Neural-network predictions for real and hypothetical materials

rhombohedral Pd8ZrSr3 (space group R3m, #160); ML-r²SCAN; ΔHf: -0.59 eV/atom